Estimates from a network trained on simulations for known or invented materials (not calculations).

Nb(110) on a HfSi2(101) substrate | ML-r2SCAN+rVV10 (remark: this method failed a lab check) | contact angle 53 °
Pd(001) on a CoSi(110) substrate | ML-r2SCAN+rVV10 (remark: this method failed a lab check) | contact angle 28 °